{"compound": "tin (Sn)", "space_group": "I41/amd", "system": "isolated Sc solute atom", "method": "ML-DFT (r2SCAN)", "heat of solution from its element [eV]": -0.62}
{"compound": "indium (In)", "space_group": "R-3m", "system": "isolated Ge solute atom", "method": "ML-r2SCAN+rVV10", "heat of solution from its element [eV]": 0.70}
{"compound": "ruthenium (Ru)", "space_group": "P63/mmc", "system": "isolated Mo solute atom", "method": "ML-DFT (r2SCAN)", "heat of solution from its element [eV]": -0.24}
{"compound": "ω-hafnium", "system": "isolated Mn solute atom", "method": "ML-DFT (r2SCAN)", "heat of solution from its element [eV]": 0.48}
{"compound": "titanium (Ti)", "space_group": "P63/mmc", "system": "isolated Ag solute atom", "method": "ML-DFT (r2SCAN)", "heat of solution from its element [eV]": 0.43}
{"compound": "cobalt (Co)", "space_group": "Fm-3m", "system": "isolated Fe solute atom", "method": "ML-DFT (r2SCAN)", "heat of solution from its element [eV]": 0.07}